These calculated values have been blurred a little, so none is exact

ferroelectric orthorhombic HfO2, one Si atom in place of a host Hf atom in the first coordination shell of one N atom in place of a host O atom by approximate HSE06 => defect-pair binding energy for N_O(+3) + Si_Hf(0) → N_O–Si_Hf(+3) 2.26 eV
4H-SiC, nearest-neighbour configuration of one Mg atom in place of a host Si atom and a single Ga atom replacing Si by approximate HSE06 => -1/-2 level, VBM-referenced 0.37 eV
wurtzite GaN, nearest-neighbor pair of a missing gallium atom and scandium on the gallium site by approximate HSE06 (remark: Sc_Ga–v_Ga can rearrange into a lower defect) => 0/-1 level, VBM-referenced 1.43 eV
θ-Al2O3, S interstitial carrying total charge 0 by approximate r2SCAN => energy barrier for diffusion (excluding formation) (along [0 1 0]) 0.35 eV
β-Ga2O3 [C2/m], nearest-neighbor pair of Mg replacing a Ga atom and F in place of one O atom by approximate HSE06 => pair binding energy at total charge +1 0.13 eV
monoclinic ZrO2, F at an O site next to a Zr vacancy by approximate HSE06 (remark: the host may rearrange around F_O–v_Zr(0); F_O–v_Zr can rearrange into a lower defect; the host may rearrange around v_Zr(-1); v_Zr can rearrange into a lower defect) => binding energy of the 0 complex 1.02 eV